Output of a DFT surrogate for materials that may not exist

| Crystal | Symmetry | Theory | Result |
|---|---|---|---|
| F12 In3 Na1 Tl2 | R-3m | ML-r²SCAN | electron mass (in the ab plane) 0.83 m_e |
| Eu2O2Te | P1 | ML-r²SCAN | largest atomic moment 6.1 μB |
| rhombohedral Bi(01-12)/cubic CaSe(100) interface | - | ML-r2SCAN+rVV10 | interface dipole 0.34 eV |
| Ca4MgV3 | Pmm2 | ML-r²SCAN | interband ε2 (0.75 eV) 36.3 |